Properties predicted by machine learning for known or invented materials

crystal & method & remark & effective work function (EWF) [eV] \\
\hline
La₃In gate electrode on amorphous Al₂O₃ & ML-r²SCAN & a learned potential made the glass; this method failed a lab check & 3.4 \\
crystalline Cr₃Mo gate electrode on amorphous Al₂O₃ & ML-r²SCAN & a learned potential made the glass; this method failed a lab check & 4.2 \\
crystalline IrC gate electrode on amorphous ZrO₂, interfacial oxygen 7 nm⁻² & ML-r²SCAN & a learned potential made the glass; this method failed a lab check & 4.8 \\
crystalline Al₃Mo gate electrode on amorphous ZrO₂ & ML-r²SCAN & a learned potential made the glass; this method failed a lab check & 3.7 \\
largely disordered PtV on amorphous ZrO2 & ML-r²SCAN & a learned potential made the glass; this method failed a lab check & 4.2 \\
crystalline Mo₃Ti gate electrode on amorphous HfSiO₄, interfacial oxygen 7 nm⁻² & ML-r²SCAN & a learned potential made the glass; this method failed a lab check & 4.6 \\
BaNb gate electrode on amorphous HfO₂, interfacial oxygen 2 nm⁻² & ML-r²SCAN & a learned potential made the glass; this method failed a lab check & 3.2 \\
crystalline Hf3MoN4 on amorphous Al2O3 & ML-r²SCAN & a learned potential made the glass; this method failed a lab check & 5.0 \\
Y₃Co gate electrode on amorphous HfSiO₄ & ML-r²SCAN & a learned potential made the glass; this method failed a lab check & 3.7 \\
In₃Pb gate electrode on amorphous HfO₂, interfacial oxygen 4.5 nm⁻² & ML-r²SCAN & a learned potential made the glass; this method failed a lab check & 4.7 \\
largely disordered CdPt on amorphous HfO2 with 7 O/nm² between them & ML-r²SCAN & a learned potential made the glass; this method failed a lab check & 5.7 \\
Tc3Rh on amorphous Al2O3 & ML-r²SCAN & a learned potential made the glass; this method failed a lab check & 4.4 \\
La3Ta on amorphous SiO2 & ML-r²SCAN & a learned potential made the glass; this method failed a lab check & 3.1 \\
Re3Be on amorphous ZrO2 & ML-r²SCAN & a learned potential made the glass; this method failed a lab check & 4.1 \\
IrSr on amorphous SiO2 & ML-r²SCAN & a learned potential made the glass; this method failed a lab check & 2.9 \\
crystalline Ru₃Pt gate electrode on amorphous ZrO₂, interfacial oxygen 4.5 nm⁻² & ML-r²SCAN & a learned potential made the glass; this method failed a lab check & 5.3 \\
TiY gate electrode on amorphous ZrO₂ & ML-r²SCAN & a learned potential made the glass; this method failed a lab check & 3.6 \\
TaTl gate electrode on amorphous HfO₂, interfacial oxygen 7 nm⁻² & ML-r²SCAN & a learned potential made the glass; this method failed a lab check & 4.5 \\
crystalline Hf₃NbN₄ gate electrode on amorphous HfO₂, interfacial oxygen 2 nm⁻² & ML-r²SCAN & a learned potential made the glass; this method failed a lab check & 3.8 \\
largely disordered Al3Be on amorphous HfO2 with 4.5 O/nm² between them & ML-r²SCAN & a learned potential made the glass; this method failed a lab check & 3.5 \\
Fe₃Y gate electrode on amorphous HfO₂, interfacial oxygen 7 nm⁻² & ML-r²SCAN & a learned potential made the glass; this method failed a lab check & 3.7 \\
GaMn on amorphous HfO2 & ML-r²SCAN & a learned potential made the glass; this method failed a lab check & 4.0 \\
W₃Ni gate electrode on amorphous Al₂O₃ & ML-r²SCAN & a learned potential made the glass; this method failed a lab check & 4.1 \\
Au₃Be gate electrode on amorphous ZrO₂ & ML-r²SCAN & a learned potential made the glass; this method failed a lab check & 4.2 \\
crystalline Ti₃Cd gate electrode on amorphous ZrO₂ & ML-r²SCAN & a learned potential made the glass; this method failed a lab check & 3.6 \\
Pd₃Zr gate electrode on amorphous SiO₂ & ML-r²SCAN & a learned potential made the glass; this method failed a lab check & 4.2 \\
Y₃Lu gate electrode on amorphous HfO₂ & ML-r²SCAN & a learned potential made the glass; this method failed a lab check & 3.3 \\
MgMo gate electrode on amorphous Al₂O₃, interfacial oxygen 4.5 nm⁻² & ML-r²SCAN & a learned potential made the glass; this method failed a lab check & 3.5 \\
Ni₃Hf gate electrode on amorphous ZrO₂ & ML-r²SCAN & a learned potential made the glass; this method failed a lab check & 4.1 \\
InMo on amorphous ZrO2 & ML-r²SCAN & a learned potential made the glass; this method failed a lab check & 4.0 \\
SnTa gate electrode on amorphous SiO₂ & ML-r²SCAN & a learned potential made the glass; this method failed a lab check & 4.5 \\
Mn₃Ni gate electrode on amorphous SiO₂ & ML-r²SCAN & a learned potential made the glass; this method failed a lab check & 4.3 \\